Machine-learning estimates, not calculations

At the surrogate r2SCAN+rVV10 level, Pmc21 ScAlN2(100) [wurtzite (11-20)] on F-43m BeS(110) shows a work of separation W_sep of 0.75 J m⁻².

According to surrogate r2SCAN+rVV10, the BeO(11−20)/Pb(001) interface (remark: this method failed a lab check: a work of adhesion's change between two substrates) has a work of separation W_sep of 0.35 J m⁻².

At the surrogate r2SCAN+rVV10 level, NiAl(110) on LaAlO3(10−14) (rhombohedral perovskite structure) (remark: this method failed a lab check: a work of adhesion's change between two substrates) shows a work of separation W_sep of 1.57 J m⁻².

According to surrogate r2SCAN+rVV10, Cmcm Fe3Al2Si4(010) on R-3c IrF3(10-14) (remark: this method failed a lab check: work of separation) has a work of separation W_sep of 4.3 J m⁻².

At the surrogate r2SCAN+rVV10 level, P63/mcm Sc5Si3(10-10) on Cmcm Fe3Al2Si4(010) shows a work of separation W_sep of 3.2 J m⁻².

At the surrogate r2SCAN+rVV10 level, WC(10-10) on top of InS(100) (remark: this method failed a lab check: work of separation) shows a work of separation W_sep of 0.68 J m⁻².

At the surrogate r2SCAN+rVV10 level, P-6m2 WC(10-10) on P63/mmc Ti2AlN(10-10) shows a work of separation W_sep of 3.09 J m⁻².

At the surrogate r2SCAN+rVV10 level, Cmcm CrB(010) on P21/m TaSe3(001) shows a work of separation W_sep of 2.19 J m⁻².